Machine-learning estimates, not calculations

## hcp Er (0001) deposited on rhombohedral B6As (0001)
ML-estimated r²SCAN+rVV10 results
remark: this method failed a lab check: work of separation
ideal work of separation: 3.83 J m⁻²

## hexagonal Tm (0001) deposited on perovskite Ti3AlC (111)
ML-estimated r²SCAN+rVV10 results
ideal work of separation: 3.75 J m⁻²

## Cmce Ga(111) on P6/mmm YCu5(10-10)
ML-estimated r²SCAN+rVV10 results
ideal work of separation: 2.59 J m⁻²

## pyrite-type PdAs2 (100) deposited on cubic YPd3 (110)
ML-estimated r²SCAN+rVV10 results
ideal work of separation: 2.59 J m⁻²